Values estimated by a neural network for possibly hypothetical materials (not calculations):

1. non-crystalline SiO2-BaO-La2O3 (molar ratio 66.3:25:8.7): ML-r2SCAN+rVV10 (remark: a learned potential made the glass) Young's modulus 61 GPa
2. TmSb (space group P21/m, No. 11): ML-r2SCAN+rVV10 (remark: 4f levels left out) predicted band gap 0.00 eV
3. Zr6TaVCo8Ru8 (space group R3, No. 146): ML-DFT (PBEsol) resistivity at 300 K 44.0 μΩ cm
4. Sc3Nb2RhZn3 (space group P-62m, No. 189): ML-DFT (r2SCAN) bulk modulus 113 GPa
5. La2Si2Sn2O11 (space group Fd-3m, No. 227): ML-DFT (r2SCAN) mean electron effective mass 0.43 electron masses
6. Zn15Cd2Hg3Se20 (space group C2/c): ML-hybrid DFT (HSE06) electronic permittivity 6.54
7. Zr5Ga3O (space group P63/mcm, No. 193): ML-DFT (r2SCAN) resistivity at 300 K 132 μΩ cm
8. In0.5Ga0.5As/In0.75Al0.25As0.125P0.875 heterostructure, strained to GaAs0.25Sb0.75 (001): ML-HSE06+SOC (remark: this method failed a lab check) hole barrier from the first layer into the second 0.40 eV
9. Ba3TaGaGeO8 (space group Fm-3m, No. 225): ML-DFT (r2SCAN) (remark: without LO-TO splitting) highest zone-center phonon frequency 728 cm⁻¹
10. I-42d SiO2(101) on I-42d CuGaSe2(101): ML-r2SCAN+rVV10 with HSE06 band edges valence offset (film less substrate) -3.96 eV
11. SrCaMg4P4(001) surface (space group P1, No. 1), from the bulk band edges: ML-hybrid DFT (HSE06) ionization potential 3.69 eV
12. LaScO3/CaZr0.75Ti0.25O3 heterostructure, strained to BiYO3 (001): an ML model of a dielectric-dependent hybrid+SOC (remark: this method failed a lab check) electron barrier from the first layer into the second -1.69 eV
13. RuBiSb (space group P213, No. 198): ML-r2SCAN+rVV10 predicted band gap 0.00 eV
14. non-crystalline Sb43Te34Se23: ML-r2SCAN+rVV10 (remark: a learned potential made the glass) Young's modulus 20.6 GPa
15. Ta2Se–single-layer MoSe2 interface: ML-r2SCAN+rVV10 with HSE06 band edges (remark: this method failed a lab check) electron barrier 0.29 eV
16. Cs3RbAu2P2 (space group Pm), C on Rb's site: ML-r2SCAN with HSE06 band edges (remark: further charges may be stable) transition level above valence band (0/-1) 1.10 eV
17. KZnGa3P4 (space group P3m1, No. 156): ML-DFT (r2SCAN) mean electron effective mass 0.275 electron masses
18. C14H12AuZrO2 (space group P212121, No. 19): ML-r2SCAN+rVV10 mean electron effective mass 6.7 electron masses
19. MgZn15 (space group P-6m2): ML-r2SCAN+rVV10 shear modulus 42.1 GPa
20. K2Te3 (space group Pnma): ML-r2SCAN+rVV10 hole mass 1.12 m_e
21. Zn0.125Cd0.6875Mg0.1875S/In0.8125Al0.1875As0.625P0.375 heterostructure, strained to GaAs (110): ML-HSE06+SOC (remark: this method failed a lab check) hole barrier from the first layer into the second -1.57 eV
22. PbWO4 (101)–CuZn (110) interface: ML-r2SCAN+rVV10 (remark: this method failed a lab check) work of separation 0.52 J/m²
23. monolayer Sb2Te3 on Os(10-10): ML-r2SCAN+rVV10 with HSE06 band edges (remark: this method failed a lab check) electron barrier -0.06 eV
24. Cs12O3Te2(01-12) surface (space group R-3m, No. 166): ML-r2SCAN+rVV10 surface energy 0.15 J/m²
25. RbCdGeAs2(110) surface (space group P-1, No. 2), from the bulk band edges: ML-hybrid DFT (HSE06) ionization potential 3.84 eV
26. Zr3RuZn2 (space group P222): ML-DFT (r2SCAN) predicted band gap 0.00 eV
27. SnP4O12 (space group P-1, No. 2): ML-r2SCAN+U hole mass 14.1 m_e
28. Th(SO4)2·9H2O (space group P21/m, No. 11): ML-r2SCAN+rVV10 formation energy -1.43 eV per atom
29. CuPd(110) on Ta2C(01−12) (anti-CdI2 structure): ML-r2SCAN+rVV10 (remark: this method failed a lab check) work of separation 3.88 J/m²
30. In0.1875Ga0.8125As/Al0.1875Ga0.8125As0.75P0.25 heterostructure, strained to GaP (001): ML-HSE06+SOC (remark: this method failed a lab check) electron barrier from the first layer into the second 0.23 eV
31. CaNiIn (space group C2/m, No. 12): ML-DFT (r2SCAN) plasma frequency 3.91 eV
32. non-crystalline ZrO0.84N0.77: ML-DFT (r2SCAN) (remark: a learned potential made the glass) static dielectric constant 29.7